Machine-learned estimates follow: all values approximate what the named method would give, and none is a calculation or measurement. Some random noise has been added.

If you need the binding energy (cost of moving the two defects far apart, all species neutral) for an extra Cu atom between lattice sites taken up by a vacancy on the As sublattice in AlAs, ML-estimated HSE06 gives about 2.2 eV.
The table lists the ML-estimated r2SCAN relaxed interfacial work of separation for the Mg(0001)-on-MoB2(10-14) (rhombohedral MoB2 structure) interface carrying 1.2e15 O atoms per square centimetre (remark: not checked against measurements) as 0.7 J/m2.
Property: best-site segregation energy (interface minus semiconductor interior); system: the C_i defect at the interface of Mo (bcc) on Si(111) (remark: an idealized interface); ML-estimated r2SCAN value: about -2.8 eV.
Note that the ML-estimated r2SCAN film-substrate work of separation (including relaxation, with the impurity remaining on the surface where it is more stable) for an interface holding 4.8e14 atoms/cm² of F between AgMg(110) and aluminium diboride-type ScB2(10-11) (remark: not checked against measurements) is about 0.90 J/m2.
This section concerns a complex of Zr substituting for Ga and a single N interstitial at nearest-neighbour separation in Ga2O3, whose neutral-state binding energy in ML-estimated HSE06 is 3.2 eV.
ML-estimated HSE06 total vacancy-dopant binding energy for a dopant-vacancy complex of composition ZnSe3V in germanium (remark: all defects neutral): 7.45 eV.
The entry for SiGe (F-43m) with substitutional Mg on the Ge site sitting right next to Se occupying one Ge site records the ML-estimated HSE06 pair binding strength (energy by which the neutral pair lies below its separate neutral constituents) as 1.56 eV.
The ML-estimated HSE06 functional places the neutral binding energy (referenced to the two isolated neutral defects, positive if pairing is favoured) for a single Sb atom replacing Si next to the Sc-on-Ge substitution in SiGe, ordered as zinc blende (the real alloy is random) at about 1.75 eV.
The predicted binding energy (drop in energy from two distant neutral defects to one neutral pair) for bixbyite Sc2O3 containing Cd on the Sc sublattice and C on the Sc sublattice as nearest neighbours, using ML-estimated HSE06, is 4.20 eV.
The relaxed work of separation (cost per unit area of detaching the film, with the impurity on the more favourable face) obtained with ML-estimated r2SCAN+rVV10 for a layer of Au(001) on a substrate of GeO2(100) (rutile structure) with an amount of C equivalent to 1/4 ML sandwiched between them (remark: this method failed a lab check: a work of adhesion's change between two substrates) is about 0.57 J/m2.
This section concerns rutile SnO2 containing Cl at an interstitial site and the Ag_i defect as nearest neighbours (remark: all defects neutral), whose defect-defect binding energy in ML-estimated HSE06 is 2.1 eV.
If ML-estimated HSE06 is used for one Au atom in place of a host Si atom immediately neighbouring an empty C lattice site in 3C-SiC, the resulting neutral complex binding energy is 5.07 eV.
Estimated bulk-to-interface segregation energy for a single S interstitial at the interface between amorphous Al2Hf2O7 and Si(001) (remark: an idealized interface; a learned potential made the glass) (ML-estimated r2SCAN): about -2.15 eV.
